Calculated results with some random noise added

tetragonal SrTiO3 [I4/mcm], scandium substituting for titanium next to scandium in place of one titanium atom | approximate HSE06 (remark: sensitive to the host's soft mode; the perfect host can distort, which the reference lacks) | stabilization energy of the pair in Sc_Ti(-1) + Sc_Ti(-1) → Sc_Ti–Sc_Ti(-2): -1.01 eV
monoclinic HfO2, C_O-In_Hf pair | approximate HSE06 | binding energy (positive if they attract) (C_O(+4) + In_Hf(-1) → C_O–In_Hf(+3)): 1.51 eV
α-quartz SiO2 [P3221], complex of a nitrogen atom occupying an oxygen site and tin at a silicon site | approximate HSE06 | pair binding energy (N_O(+1) + Sn_Si(0) → N_O–Sn_Si(+1)): 0 eV
bulk 2H-WSe2, nearest-neighbour pair of a single Re atom replacing W and Cl at a site normally held by Se | approximate HSE06 (remark: the donor level of Re_W is probably too deep) | energy gain upon Cl_Se(0) + Re_W(0) → Cl_Se–Re_W(0): 0.7 eV
4H-SiC [P63mc], Ga_Si substitutional defect in the first coordination shell of the V_Si defect | approximate HSE06 (remark: Ga_Si–v_Si(-1) can rearrange into a lower defect; Ga_Si–v_Si can rearrange into a lower defect; v_Si can rearrange into a lower defect) | binding energy of the complex formed via Ga_Si(-1) + v_Si(0) → Ga_Si–v_Si(-1): 0.04 eV
zinc-blende GaAs, complex of Ga substituting for As and substitutional Te on the As sublattice | approximate HSE06 | complex binding energy for total charge -1: 0.71 eV
monoclinic ZrO2, nearest-neighbor pair of silicon in place of one zirconium atom and scandium in place of one zirconium atom | approximate HSE06 | association energy for Sc_Zr(-1) + Si_Zr(+1) → Sc_Zr–Si_Zr(0): 0.42 eV
rutile GeO2 [P42/mnm], As_Ge-Ga_Ge pair | approximate HSE06 | binding energy (positive if they attract) (between neutral defects): 3.86 eV